non-crystalline Y-Si-Zr-Hf-O (cation ratio Y:Si:Zr:Hf = 29:28:24:19) | ML-r2SCAN+rVV10 (remark: a learned potential made the glass) | modulus of elasticity 111 GPa
amorphous In49Zn35Sn16 oxide | ML-r2SCAN+rVV10 (remark: a learned potential made the glass) | modulus of elasticity 108 GPa